Surrogate-model predictions

Task: estimate the surrogate HSE06 result for the N_O-Te_O complex in alpha-quartz SiO2 (space group P3221).
Answer: binding energy associated with N_O(+1) + Te_O(+1) → N_O–Te_O(+2) 1.92 eV

Q: What does ML-estimated HSE06 give for Ag on Hf's site next to Na on Hf's site in monoclinic HfO2 (space group P21/c)?
A: The fixed-charge binding energy for Ag_Hf(-1) + Na_Hf(-3) → Ag_Hf–Na_Hf(-4) is 0.27 eV.

Task: estimate the ML-HSE06 result for Pt substituting for Si next to Pd on the Si sublattice in diamond cubic Si (space group Fd-3m) (remark: shallow levels aren't counted).
Answer: thermodynamic charge transition level (0/-1) from the valence band 0.83 eV

Task: estimate the ML-predicted HSE06 result for Be replacing a Si atom next to I in place of one Si atom in 4H-SiC (remark: shallow levels aren't counted).
Answer: transition level above valence band (+1/0) 1.87 eV

Q: What does ML-predicted HSE06 give for Fe atom at an interstitial site in the +3 charge state in AlN (space group P63mc) (wurtzite)?
A: The migration barrier is 2.14 eV.

Task: estimate the surrogate HSE06 result for a single As atom replacing Ti adjacent to the Ni_i defect in rutile (TiO2) (remark: shallow levels aren't counted).
Answer: +1/0 level relative to the VBM 2.67 eV

Task: estimate the ML-predicted HSE06 result for a Zn vacancy paired with an extra, interstitial N atom in wurtzite ZnO.
Answer: fixed-charge binding energy (q = +1) 3.46 eV

Task: estimate the surrogate HSE06 result for a nearest-neighbor pair of a P atom occupying an O site and Ga in place of one In atom in bixbyite In2O3 (remark: shallow levels aren't counted).
Answer: E_C − ε(+3/+1) 0.73 eV

Q: What does ML-estimated HSE06 give for Se substituting for N and the F_i defect side by side in wurtzite GaN (remark: shallow levels aren't counted)?
A: The transition level above valence band (+2/0) is 0.23 eV.

Q: What does estimated HSE06 give for substitutional Mo on the C sublattice diffusing with a C vacancy in charge state +1 in diamond?
A: The energy barrier for diffusion (excluding formation) is 8.57 eV.

Task: estimate the surrogate HSE06 result for Ti at a site normally held by Zr and the Si_O substitutional defect side by side in monoclinic ZrO2 (space group P21/c).
Answer: binding energy (positive if they attract) (Fermi level at the conduction band's bottom) 0 eV

Task: estimate the ML-HSE06 result for the Si_Ga-Sr_Ga pair in β-Ga2O3.
Answer: binding energy (positive if they attract) (Si_Ga(+1) + Sr_Ga(-1) → Si_Ga–Sr_Ga(0)) 0.56 eV

Q: What does estimated HSE06 give for a lithium interstitial beside a P_Si substitution in β-Si3N4 (space group P63/m) (remark: shallow levels aren't counted)?
A: The distance of the +2/0 level below the conduction band is 2.95 eV.

Task: estimate the ML-predicted r2SCAN result for interstitial Ba atoms [+2] in InP (zinc-blende).
Answer: energy barrier for diffusion (excluding formation) 1.3 eV

Q: What does ML-estimated r2SCAN give for the Cu interstitial in the 0 charge state in HfZrO4 (ordered ferroelectric)?
A: The migration barrier is 1.2 eV.

Q: What does ML-predicted r2SCAN give for Mn(i) in the 0 charge state in Ge (diamond-cubic)?
A: The energy barrier for diffusion (excluding formation) is 0.32 eV.

Q: What does ML-predicted r2SCAN give for the +1 state of Sb_Zn with a neighbouring V_Zn in ZnTe (zinc-blende)?
A: The kinetic barrier to long-range diffusion is 1.69 eV.

Task: estimate the surrogate HSE06 result for the Cu_i-H_i complex in α-Al2O3.
Answer: association energy for Cu_i(+3) + H_i(+1) → Cu_i–H_i(+4) -0.96 eV

Task: estimate the estimated HSE06 result for one Na atom in place of a host Ga atom and Ga occupying one As site side by side in zinc-blende GaAs.
Answer: association energy for Ga_As(0) + Na_Ga(-2) → Ga_As–Na_Ga(-2) 0.54 eV

Task: estimate the ML-predicted HSE06 result for a V_O vacancy beside a Ga atom occupying an O site in wurtzite BeO (space group P63mc) (remark: shallow levels aren't counted).
Answer: transition level for +1/0 relative to the VBM 4.79 eV

Task: estimate the ML-predicted r2SCAN result for niobium migration by the vacancy mechanism in GeO2 (space group P42/mnm) (rutile, on Ge's site, paired with a vacancy of Ge, charge -3).
Answer: energy barrier for diffusion (excluding formation) 3.21 eV

Q: What does surrogate r2SCAN give for interstitial vanadium diffusion in CaF₂ (space group #225) (fluorite-type, charge state +1)?
A: The migration barrier is 1.57 eV.